# Properties predicted by machine learning for possibly hypothetical materials

KBr(001) (rock salt type) with an Au(111) overlayer
functional: ML-r2SCAN+rVV10 with HSE06 band edges
Schottky barrier Φn: 3.19 eV

ZrSe2(0001) [P-3m1]/CuS(0001) [P63/mmc] junction
functional: ML-r2SCAN+rVV10
remark: this method failed a lab check
work of separation: 0.76 J/m^2

WSe2O7 (Pmn21)
functional: ML-r2SCAN meta-GGA
electronic dielectric constant: 3.87

Co3Ga (Cmce)
functional: ML-r2SCAN meta-GGA
estimated VBM–CBM gap: 0.00 eV

amorphous Na2O–SnO2 (51.5 mol% Na2O, 48.5 mol% SnO2)
functional: ML-r2SCAN+rVV10
remark: a learned potential made the glass
ΔE_form: -1.83 eV/atom

SrBi2O4(100) [C2/m]/SnS2(0001) [P-3m1] junction
functional: ML-r2SCAN+rVV10
remark: this method failed a lab check
work of separation: 0.23 J/m^2

Sr7Ag3 (P63mc), (10-10) facet
functional: ML-r2SCAN meta-GGA
vacuum work function: 2.58 eV

CaSnO3/Ba0.5Sr0.5TiO3 on SrHfO3(001)
functional: an ML model of a dielectric-dependent hybrid with spin–orbit coupling
remark: this method failed a lab check
band offset CBM(second layer) − CBM(first layer): -0.24 eV

LiRuSn (Pmmn), (011) facet
functional: ML-r2SCAN meta-GGA
F adsorption energy (r2SCAN): -1.68 eV

La7ReRu4Br14Cl10 (R-3)
functional: ML-HSE06 hybrid DFT
estimated VBM–CBM gap: 2.04 eV

2L-Sb2S2O
functional: ML-r2SCAN+rVV10
remark: this method failed a lab check
work of separation: 0.352 J/m^2

TbRu4P12 (Im-3), (110) surface
functional: an ML model of the study of adsorption in HSE06 (starting from r2SCAN's structures)
hybrid-DFT (HSE06) adsorption energy for *F: -1.24 eV

PbTiO3/K0.5Ag0.5Ta0.75Sb0.25O3 interface on a (001) KTaO3 substrate
functional: an ML model of a dielectric-dependent hybrid with spin–orbit coupling
remark: this method failed a lab check
band offset CBM(second layer) − CBM(first layer): 0.37 eV

YZrP (I4/mmm), (001) facet
functional: ML-r2SCAN meta-GGA
vacuum work function: 2.45 eV

2L-LiMo2S4
functional: ML-r2SCAN+rVV10
remark: this method failed a lab check
work of separation: 0.367 J/m^2

NaLa3CdO6 (P1)
functional: ML-r2SCAN meta-GGA
static dielectric constant κ: 19.7

Re (rhenium) (P63/mmc), isolated Ir solute atom
functional: ML-r2SCAN meta-GGA
heat of solution with respect to the pure elemental solute: -0.68 eV

NaCaScF6 (P42nm)
functional: ML-r2SCAN meta-GGA
effective mass of holes: 8.6 m0

BaZrS3 (barium zirconium sulfide) (P63/mmc)
functional: ML-r2SCAN meta-GGA
effective mass of holes: 0.77 m0

LiRhI4 (C2/m)
functional: ML-r2SCAN+rVV10
effective mass of electrons: 0.92 m0

Zr3Zn3Ga5Cu6Pd6 (Immm)
functional: ML-DFT-LDA
estimated VBM–CBM gap: 0.00 eV

amorphous Si14S86
functional: ML-r2SCAN meta-GGA
remark: a learned potential made the glass
static dielectric constant: 4.54

β-Al0.75In0.25GaO3/β-Al1.25In0.25Y0.5O3 interface on a (001) β-Al0.75Ga1.25O3 substrate
functional: an ML model of a dielectric-dependent hybrid with spin–orbit coupling
remark: this method failed a lab check
band offset CBM(second layer) − CBM(first layer): 0.83 eV

Hf on GaN(000-1)
functional: ML-r2SCAN with HSE06 band edges
remark: this method failed a lab check
Schottky barrier Φn: 0.33 eV

AuInSnGeAs4 (I-4)
functional: ML-HSE06 with spin-orbit coupling
estimated VBM–CBM gap: 0.00 eV

Zr3Co electrode on HfO2
functional: ML-r2SCAN meta-GGA
remark: a learned potential made the glass
rigid work of separation: 3.51 J/m^2

monolayer Bi2Te3 on Zn(0001)
functional: ML-r2SCAN+rVV10 with HSE06 band edges
remark: this method failed a lab check
Schottky barrier Φn: -0.67 eV

ordered In0.25Ga0.75N (Cm), Ga-site Ni
functional: an ML model of the study of a defect (r2SCAN, against HSE06's band edges)
remark: further charges may be stable
ΔEf of the defect at midgap under optimal growth conditions for its formation: 2.80 eV

Ag(110)/monolayer PtS2
functional: ML-r2SCAN+rVV10 with HSE06 band edges
remark: this method failed a lab check
Schottky barrier Φn: 0.77 eV

PrPdSi (P21/c)
functional: ML-r2SCAN meta-GGA
ρ(300 K): 131 μΩ-cm

amorphous Ca65Hf35 oxide
functional: ML-r2SCAN meta-GGA
remark: a learned potential made the glass
static dielectric constant: 15.1

Ca2Si(100) [Pnma]/Ca3PN(100) [Pm-3m] junction
functional: ML-r2SCAN+rVV10
remark: this method failed a lab check
work of separation: 1.53 J/m^2